Neural-network predictions for materials that may not exist.

At the ML-r²SCAN+rVV10 level, R-3c GaBO3(10-14) on R-3m TlBiTe2(10-14) (remark: this method failed a lab check) shows a work per unit area to separate the interface into two free surfaces of 0.46 J/m2.
According to ML-r²SCAN+rVV10, the F-43m YPtSb(110)/Fd-3m Si(100) interface, fit 2 (remark: this method failed a lab check) has a work per unit area to separate the interface into two free surfaces of 2.05 J/m2.